Surrogate-model predictions for real and hypothetical materials.

ML-DFT-r2SCAN gives a (10-10)-oriented Ta<sub>2</sub>MgSrBa<sub>2</sub>O<sub>9</sub> surface in P6<sub>3</sub>/mmc (from the bulk band edges) an ionization potential of 4.69 eV.